Calculated results with some random noise added

baddeleyite-type HfO2, Ti at the Hf position complexed with a vacancy on the Hf sublattice by approximate HSE06 (remark: Ti_Hf–v_Hf(-4) may not be converged; Ti_Hf–v_Hf can rearrange into a lower defect; v_Hf(-4) may not be converged) -> binding energy of the complex (energy cost of separating the pair) for Fermi level in the middle of the gap 0.76 eV
HfZrO4 [Pc], Mg on Hf's site next to N on O's site, an ordered alloy by approximate HSE06 -> binding energy of the complex (energy cost of separating the pair) for Mg(Hf)′′ + N(O)^{•} ⇌ (Mg(Hf)-N(O))′ 0.65 eV
α-Al2O3, Si at the Al position complexed with Ti at the Al position by approximate HSE06 -> binding energy of the complex (energy cost of separating the pair) for Si(Al)^{•} + Ti(Al)′ ⇌ (Si(Al)-Ti(Al))^{×} 0.08 eV
4H-SiC, As at the Si position complexed with a native C interstitial by approximate HSE06 -> binding energy of the complex (energy cost of separating the pair) for As(Si)^{•} + C(i)^{•} ⇌ (As(Si)-C(i))^{••} -0.69 eV
α-quartz SiO2 [P3221], F on O's site next to Hf on Si's site by approximate HSE06 (remark: the host may rearrange around F_O(0)) -> binding energy of the complex (energy cost of separating the pair) for neutral pair from neutral constituents 0.46 eV